{"formula": "Hg₆Te₄Se₇S", "sg": "No. 123", "xc": "ML-r2SCAN and HSE06", "electronic permittivity": 11.0}
{"formula": "Ag(111) [Fm-3m] contact to Cu₂HgSiS₄(010) [Pmn2₁]", "xc": "ML-r2SCAN+rVV10 with HSE06 band edges", "remark": "this method failed a lab check", "electron barrier [eV]": 0.37}
{"formula": "Ga₃B₂P₃N₈ (112) surface", "sg": "No. 122", "xc": "ML-r²SCAN", "surface energy [J/m²]": 1.26}
{"formula": "PdSn₄ on an InP(001) substrate", "xc": "ML-r2SCAN with HSE06 band edges", "remark": "this method failed a lab check", "electron barrier [eV]": 0.38}
{"formula": "W₅Si₃ on a Si(111) substrate, with Ca segregation", "xc": "ML-r2SCAN with HSE06 band edges", "remark": "this method failed a lab check", "electron barrier [eV]": 0.30}
{"formula": "ZnC₂O₃", "sg": "No. 62", "case": "zinc antisite on the carbon site, Δμ at the growth limit of lowest defect ΔHf", "xc": "ML-r2SCAN with HSE06 band edges", "remark": "further charges may be stable", "formation energy with Fermi level in mid gap [eV]": 2.38}
{"formula": "Pt₂Ir", "sg": "No. 164", "xc": "ML-r2SCAN+D4", "formation energy [eV per atom]": 0.07}
{"formula": "Ta3Sn2AsO12", "sg": "Immm", "case": "(011) surface, from the bulk band edges", "xc": "ML-HSE06", "ionization potential [eV]": 6.91}
{"formula": "SrMgCdO₃", "sg": "No. 5", "xc": "ML-r2SCAN+rVV10", "hole mass [m_e]": 2.26}
{"formula": "Cu", "sg": "Fm-3m", "case": "dilute Pt solute", "xc": "ML-r²SCAN", "heat of solution from its element [eV]": -0.59}
{"formula": "crystalline Zr₃ScC₄ on a-ZrO₂", "xc": "ML-r²SCAN", "remark": "a learned potential made the glass; this method failed a lab check", "effective work function [eV]": 3.63}
{"formula": "BiTa on a-ZrO₂", "xc": "ML-r²SCAN", "remark": "a learned potential made the glass", "unrelaxed work of separation [J/m²]": 0.30}
{"formula": "V(110) [Im-3m] contact to PtAs₂(110) [Pa-3]", "xc": "ML-r2SCAN+rVV10 with HSE06 band edges", "remark": "this method failed a lab check", "electron barrier [eV]": 0.24}
{"formula": "CaZrV2O8", "sg": "I-4", "xc": "ML-HSE06", "predicted band gap [eV]": 3.96}
{"formula": "amorphous SiO₂/HfO₂ with a dipole layer of B oxide", "xc": "ML-r²SCAN", "remark": "a learned potential made the glass; this method failed a lab check; the HfO2 is largely crystalline", "threshold shift [V]": -0.140}
{"formula": "MoFeNi6", "sg": "P4/mmm", "xc": "ML-r²SCAN", "plasma frequency [eV]": 2.67}
{"formula": "K3USn2Te6", "sg": "C2/m", "case": "(10-2) surface", "xc": "an ML model of the study of adsorption in HSE06 (starting from r2SCAN's structures)", "adsorption energy of HCOO by HSE06 [eV]": -1.07}
{"formula": "non-crystalline Si₀.₇₂B₀.₁₅Nb₀.₁₃O₁.₉₉", "xc": "ML-r2SCAN+rVV10", "remark": "a learned potential made the glass", "Young's modulus [GPa]": 54}
{"formula": "FeSe₂(010) [Pnnm] on a CdS(110) [F-43m] substrate", "xc": "ML-r2SCAN+rVV10", "remark": "this method failed a lab check", "work of separation [J/m²]": 0.72}
{"formula": "La₃NdGa₄O₁₂", "sg": "No. 166", "case": "evaluated at temperature T = 300 K", "xc": "ML-r²SCAN", "isotopically pure lattice thermal conductivity [W/(m K)]": 3.23}
{"formula": "NbIr on 3C-SiC(001)", "xc": "ML-r²SCAN", "interface energy [J/m²]": 1.65}
{"formula": "CaPO₃F·2H₂O", "sg": "No. 2", "xc": "ML-HSE06", "predicted band gap [eV]": 7.34}
{"formula": "In(101) contact to 1L-GeSe", "xc": "ML-r2SCAN+rVV10 with HSE06 band edges", "remark": "this method failed a lab check", "electron barrier [eV]": 0.72}
{"formula": "BaAl₂SiS₃N₂", "sg": "No. 19", "xc": "ML-r2SCANh", "static dielectric constant": 10.3}
{"formula": "V2S5", "sg": "P21/m", "xc": "ML-r2SCAN+rVV10", "formation energy [eV per atom]": -0.87}
{"formula": "BaLaMnAlO₆", "sg": "No. 216", "xc": "ML-PBEsol", "formation energy [eV per atom]": -2.85}
{"formula": "crystalline Ta₃SnN₄ on a-SiO₂", "xc": "ML-r²SCAN", "remark": "a learned potential made the glass; this method failed a lab check", "effective work function [eV]": 4.53}
{"formula": "Al₃InCoGeP₂", "sg": "No. 8", "xc": "ML-r²SCAN", "formation energy [eV per atom]": -0.30}
{"formula": "V₂Ga₅ on an AlN(10-10) substrate", "xc": "ML-r2SCAN with HSE06 band edges", "remark": "this method failed a lab check", "electron barrier [eV]": 2.46}
{"formula": "InSiO₃", "sg": "No. 162", "case": "sulfur dopant on an oxygen site, Δμ at the growth limit of lowest defect ΔHf", "xc": "ML-r2SCAN with HSE06 band edges", "remark": "further charges may be stable", "formation energy with Fermi level in mid gap [eV]": 1.97}
{"formula": "FeNi₃(100) [Pm-3m] contact to GaN(110) [F-43m]", "xc": "ML-r2SCAN+rVV10 with HSE06 band edges", "remark": "this method failed a lab check", "electron barrier [eV]": 1.02}
{"formula": "BiCuInSe₃", "sg": "No. 19", "case": "missing indium atom, Δμ at the growth limit of lowest defect ΔHf", "xc": "ML-r2SCAN with HSE06 band edges", "remark": "further charges may be stable", "formation energy with Fermi level in mid gap [eV]": 0.83}